Machine-learning estimates, not calculations

Task: estimate the ML-estimated HSE06 hybrid DFT result for a Zn_Al-Na_Al pair in α-Al2O3 in R-3c, #167 (remark: shallow levels aren't counted).
Answer: (2+/+) thermodynamic transition level above the valence band edge 0.31 eV

Q: What does estimated HSE06 hybrid DFT give for a Ni_i-F_O pair in baddeleyite-type HfO2 (remark: shallow levels aren't counted)?
A: The (+/0) thermodynamic transition level above the valence band edge is 4.98 eV.

Task: estimate the ML-predicted HSE06 hybrid DFT result for a Cl_i-Al_C pair in cubic diamond (C) (remark: shallow levels aren't counted).
Answer: (−/2−) thermodynamic transition level above the valence band edge 4.99 eV

Task: estimate the ML-estimated HSE06 hybrid DFT result for a F_i-Ga_C pair in 4H-SiC (remark: shallow levels aren't counted).
Answer: (0/−) thermodynamic transition level above the valence band edge 1.53 eV